Rough figures, taken from calculations and perturbed at random

Crystal, Case, Functional, Complex binding energy (energy cost of separating the pair) for In_Hf′ + Cu_i^{•} -> (In_Hf–Cu_i)^{×} [eV]
m-hafnium dioxide, (Cu_i–In_Hf) defect complex, approximate HSE06, 0.12